Estimates, from a fitted model

# ML-estimated bandgap [eV]; ML-estimated highest phonon frequency [cm⁻¹]; ML-estimated Debye temperature θ_D [K]; ML-estimated room-temperature thermal conductivity [W/(cm K)]
KGaSn$_{2}$O$_{6}$ | 3.78 809 440 0.057
Sn$_{0.9}$Ge$_{0.1}$S$_{2}$ | 2.37 379 220 0.0259
InP0.7Sb0.3 | 0.82 312 260 0.087
K$_{2}$Zn$_{0.75}$Cd$_{0.25}$S$_{2}$ | 3.46 339 240 0.0120
ZnIn$_{4}$Pb$_{2}$S$_{9}$ | 2.03 345 230 0.0088
Cu$_{0.03}$Ag$_{1.97}$Te | 0.23 171 150 0.00309
SrGdAgO3 | 3.48 553 300 0.0199
VPS$_{4}$ | 1.35 625 260 0.0381